Surrogate-model predictions

When Cl migration by the vacancy mechanism in GaAs in F-43m (zinc-blende, on As's site, paired with a vacancy of As, charge +3) is calculated with ML-estimated r2SCAN, the migration barrier is 2.32 eV. We ran surrogate r2SCAN on Y_i diffusion in zinc-blende indium monophosphide in F-43m (q=+3) and found that its migration barrier is 1.53 eV. We ran ML-estimated r2SCAN on carbon-vacancy-assisted migration of carbon-site hydrogen in 4H-carborundum in P6_3mc (q=+1) and found that its migration barrier is 2.27 eV. When Si_i diffusion in zinc-blende aluminium arsenide in F-43m (q=0) is calculated with surrogate HSE06, the migration barrier is 0.97 eV. We ran ML-estimated r2SCAN on Ti_i diffusion in diamond-cubic elemental silicon in Fd-3m (q=+2) and found that its migration barrier is 1.48 eV. We ran ML-predicted r2SCAN on Cr_i diffusion in rhombohedral yttrium oxide fluoride in R-3m (q=0) and found that its migration barrier is 1.83 eV. When Co_i diffusion in zinc-blende ZnS in F-43m (q=0) is calculated with surrogate HSE06, the migration barrier is 0.44 eV. When Mo migration by the interstitial mechanism in GeO2 in P42/mnm (rutile, charge +2) is calculated with surrogate HSE06, the migration barrier is 1.57 eV. When As_i diffusion in β-gallia in C2/m (q=+1) is calculated with ML-r2SCAN, the migration barrier is 0.6 eV. When vanadium migration by the interstitial mechanism in HfO2 in P21/c (monoclinic, charge +3) is calculated with ML-r2SCAN, the migration barrier is 2.5 eV. We ran surrogate r2SCAN on interstitial vanadium diffusion in zircon-type ZrSiO4 in I4_1/amd (q=+2) and found that its migration barrier is 0.91 eV.